These calculated values have been blurred a little, so none is exact.

With approximate HSE06 hybrid DFT, the pair binding energy for neutral defects (positive if bound) for Mg on In's site next to interstitial H in zinc-blende InP (F-43m) is 2.17 eV.
For a complex of a gallium-on-arsenic antisite and a magnesium-for-gallium substitution in zincblende GaAs, the trap depth E$_{c}$ − E$_{t}$ (-/0) expected from approximate HSE06 hybrid DFT is 1.39 eV.
The value we adopt for the approximate HSE06 hybrid DFT trap depth E$_{c}$ − E$_{t}$ (2-/-) of a complex of a substitutional boron dopant and a substitutional beryllium dopant in cubic diamond (C) is about 1.7 eV.
System: cadmium sitting on aluminum or gallium sites where the AlAs layer meets the underlying GaAs(001) (1.56×10¹⁴ per cm²); functional: approximate HSE06 hybrid DFT; relative energy E$_{rel}$ at the aluminum site in the 1st atomic plane of AlAs (main interface site taken as zero): about 0.0 eV.
We consider fcc copper (111) on proustite silver thioarsenite (11-20) (remark: this method failed a lab check: a barrier's change between two metals on one substrate), for which the approximate r2SCAN+rVV10 with HSE06 band edges Schottky barrier to the conduction band is 0.7 eV.
